Machine-learning estimates, not calculations

ML-r2SCAN+rVV10 predicts that cubic ZrRh3(111) on a trigonal Ti2O(01-11) substrate has a work of separation W_sep of 4 J/m².
ML-r2SCAN+rVV10 gives AlB2-type ThNi2(0001) on an orthorhombic Fe3Al2Si4(010) substrate a work of separation W_sep of 4.61 J/m².
ML-r2SCAN+rVV10 gives cubic Li2Te(111) on a monoclinic NdNbO4(22-1) substrate a work of separation W_sep of 0.72 J/m².
ML-r2SCAN+rVV10 gives pyrite-type PtAs2(100) on a kesterite Cu2ZnGeTe4(001) substrate a work of separation W_sep of 1.16 J/m².
ML-r2SCAN+rVV10 predicts that Pu2C3-type Y2C3(100) on a tetragonal ZrAl3(001) substrate has a work of separation W_sep of 2.31 J/m².
ML-r2SCAN+rVV10 predicts that orthorhombic CaAg(001) on a cubic SrHg(111) substrate has a work of separation W_sep of 1.29 J/m².
ML-r2SCAN+rVV10 gives CsCl-type HoHg(110) on an orthorhombic RuAs2(101) substrate (remark: this method failed a lab check: work of separation) a work of separation W_sep of 2.61 J/m².
ML-r2SCAN+rVV10 gives monoclinic Hf2Te(001) on a hexagonal Cr2AlC(0001) substrate a work of separation W_sep of 2.71 J/m².